Within ML-HSE06+SOC, In0.0625Ga0.9375As0.0625Sb0.9375/AlSb on Zn0.25Cd0.75Se(001) (remark: this method failed a lab check) is found to have a conduction band step from the first layer to the second layer of 0.24 eV.